ML estimates.

Within ML-r2SCAN, Sr₂CaSi₂ [R-3m] is found to have a K of 32 GPa.

Within ML-r2SCAN, La₃Cu₄Si₄ [Immm] is found to have a K of 96 GPa.

cesium tribromocuprate(II) (CsCuBr₃) [P6₁22] was studied in ML-r2SCAN+rVV10, where its K equals 16 GPa.

Ba3RaAg4S8 [P213] was studied in ML-r2SCAN, where its K equals 44 GPa.

Within ML-r2SCAN, LaZnAl [Pnma] is found to have a K of 61 GPa.

Within ML-r2SCAN, NiIrB [P21/m] is found to have a K of 272 GPa.

Within ML-r2SCAN, YAg₄Si₂ [Cmmm] is found to have a K of 104 GPa.

Sr₂Se₂In₂Bi [Cmcm] was studied in ML-r2SCAN, where its K equals 41 GPa.

V10Ga2P9PbO45 [P1] was studied in ML-r2SCAN+U, where its K equals 127 GPa.

AlSiSe₃ [P-31m] was studied in ML-r2SCAN+rVV10, where its K equals 28 GPa.

Within ML-r2SCAN, V5Cr4Ni [P4/mmm] is found to have a K of 144 GPa.

Within ML-r2SCAN, Sr₂Mn₄GaGe₃ [P-4m2] is found to have a K of 60 GPa.